# Estimates from a network trained on simulations for real and hypothetical materials

We ran ML-HSE06+D3 on MnYRbTe₃ in No. 63 and found that its predicted band gap is 2.24 eV.

We ran ML-HSE06 hybrid DFT on Dy2Pb2O7 in Fd-3m (remark: 4f levels left out) and found that its predicted band gap is 2.43 eV.

When TaY₂LiO₆ in No. 14 is calculated with ML-HSEsol, the predicted band gap is 5.96 eV.

When Ag₉Cu₃Na₈S₈F₄ in No. 33 is calculated with ML-HSE06 hybrid DFT, the predicted band gap is 1.86 eV.

We ran ML-HSE06 hybrid DFT on NiIr2O5 in Pnnm and found that its predicted band gap is 0.03 eV.

We ran ML-HSE06 hybrid DFT on Sc6V6Ga9N5O25 in P21 and found that its predicted band gap is 2.30 eV.

When Ga₂BeSiN₄ in No. 7 is calculated with ML-GW (G₀W₀@HSE06), the predicted band gap is 5.93 eV.

When ScBi₆La₁₇O₃₆ in No. 1 is calculated with ML-HSE06 hybrid DFT, the predicted band gap is 3.80 eV.